{"formula": "tetragonal SnO2 (110) surface", "sg": "P43, No. 78", "xc": "ML-r²SCAN", "E_surf [J/m2]": 1.31}
{"formula": "tetragonal Mg3YAsO16S3 (100) surface", "sg": "P-4m2, No. 115", "xc": "ML-r²SCAN", "E_surf [J/m2]": 0.55}
{"formula": "monoclinic K5FrCl6 (10-1) surface", "sg": "C2/m, No. 12", "xc": "ML-r²SCAN+rVV10", "E_surf [J/m2]": 0.24}
{"formula": "triclinic SbB2CO6 (1-20) surface", "sg": "P1, No. 1", "xc": "ML-r²SCAN+rVV10", "E_surf [J/m2]": 0.37}